Properties predicted by machine learning

ML-r2SCAN+rVV10 shifted to the HSE06 gap predicts that Na2ZnGa2SiS9 [I-4] has a refractive index along the c axis at 589 nm of 2.2.